Machine-learning estimates, not calculations

| Formula | System | Theory | Binding energy (Fermi level at the valence band's top) [eV] |
|---|---|---|---|
| zinc-blende SiGe | F occupying one Ge site as a nearest neighbour of the P_Si substitutional defect, an ordered alloy | ML-HSE06 | 0.15 |